About these data: all values are estimated by a machine-learned model of the named method and are neither calculated nor measured. Some random noise has been added.

With ML-predicted DFT-HSE06, the binding energy (> 0 is attractive) for neutral pair from neutral constituents for a nearest-neighbor Taᵢ–C(Si) pair in zinc-blende Si₀.₅Ge₀.₅ (modeled as an ordered alloy) is about 0.4 eV.
Note that the ML-predicted DFT-HSE06 E_bind for neutral defects (positive means attraction) for the (Ru_Si + Li_i) complex in zincblende Si0.5Ge0.5 (ordered arrangement of the alloy atoms) is 1.6 eV.
The ML-predicted DFT-HSE06 number for the binding energy (positive if they attract) (between neutral defects) of the (V_C–Ca_Si) defect complex in 4H-carborundum is 5.13 eV.
As for the S-on-Si substitution in the interfacial region of ScAs/Si (001) (remark: an idealized interface), the interfacial segregation energy (energy at the preferred interface site, taking the semiconductor interior as zero) with ML-predicted DFT-r2SCAN comes out at -1.8 eV.
The table lists the ML-predicted DFT-r2SCAN work of separation for a film of Al₃Sc (111) on B-terminated HfB₂ (0001) (aluminium diboride structure) with C at 4.5 atoms per nm² at the interface (remark: not checked against measurements) as 2.9 J m-2.
When Si on Sc's site next to interstitial Li in cubic Sc2O3 (Ia-3) is treated with ML-predicted DFT-HSE06, the association energy (neutral defects, positive means attraction) is 0.2 eV.
Next is the Au-Mn pair (AuSi–MnGe) in zinc-blende SiGe (F-43m, chemically ordered alloy), where ML-predicted DFT-HSE06 puts the complex binding energy (positive if bound) for neutral defects at 0.72 eV.
ML-predicted DFT-HSE06 binding energy (positive if they attract) (between neutral defects) for the Fe_i–Cr_Si pair in zinc-blende Si0.5Ge0.5 (long-range-ordered alloy): 2.39 eV.
